Estimates from a network trained on simulations for materials that may not exist:

Formula & Space group & Functional & Plasma frequency [eV] \\
\hline
monoclinic Sr$_2$Ca$_3$Pt$_2$ & C2/m & ML-r2SCAN meta-GGA & 2.58 \\
tetragonal W$_3$CoFe$_4$ & I4/mmm & ML-r2SCAN meta-GGA & 3.31 \\